Surrogate-model predictions

{"compound": "monoclinic HfO₂", "space_group": "No. 14", "system": "Fe at the Hf position neighboring Te at the O position", "method": "ML-predicted HSE06 hybrid DFT", "binding energy (positive if they attract) (Fe_Hf(+1) + Te_O(+6) → Fe_Hf–Te_O(+7)) [eV]": 1.5}
{"compound": "rutile TiO2", "space_group": "P42/mnm", "system": "interstitial Cu next to interstitial Fe", "method": "ML-predicted HSE06 hybrid DFT", "binding energy (positive if they attract) (Cu_i(+1) + Fe_i(+1) → Cu_i–Fe_i(+2)) [eV]": 0.23}